Surrogate-model predictions

crystal; functional; remark; result
film of CoAl(110) on MnP-structured NiSi(210); ML-r2SCAN+rVV10; this method has passed no lab check, and failed one on pairs that react; separation work 3.51 J/m²
I-42d CuAlS2(101) on top of Pca2_1 ZrO2(210); ML-r2SCAN+rVV10; -; ideal work of separation (W_sep) 1.27 J/m²
Pm-3m PbTiO3(100) on top of F-43m BP(100); ML-r2SCAN+rVV10; -; ideal work of separation (W_sep) 2.04 J/m²
Pbcn Rh2S3(100) on top of Fm-3m GeTe(100); ML-r2SCAN+rVV10; -; ideal work of separation (W_sep) 1.2 J/m²
Pm-3m YbIn(100) on R-3m MoB2(10-11); ML-r2SCAN+rVV10; -; ideal work of separation (W_sep) 2.99 J/m²
R-3m LiPb(10-11) on top of I4_1md NbAs(001); ML-r2SCAN+rVV10; -; ideal work of separation (W_sep) 2.74 J/m²
F-43m GaP(110) on top of Pnma NaMgF3(001); ML-r2SCAN+rVV10; -; ideal work of separation (W_sep) 0.81 J/m²
P4/mmm TiAl(110) on top of Im-3m V(110); ML-r2SCAN+rVV10; -; ideal work of separation (W_sep) 3.99 J/m²